Formula; Space group; Functional; Remark; Result
MgAu8Al2; C2/m; ML-r2SCAN; -; predicted VBM–CBM gap 0.00 eV
strontium zinc oxide; P3121; ML-r2SCAN; without LO-TO splitting; highest phonon wavenumber at q = 0 (without LO–TO splitting) 649 1/cm
Li2ZnOsO6; R3; ML-r2SCAN+rVV10; -; electron effective mass m* 1.42 m_e
VN(100)–1L-PtSe2 interface; -; ML-r2SCAN+rVV10; -; unrelaxed work of separation W_sep 0.81 J/m^2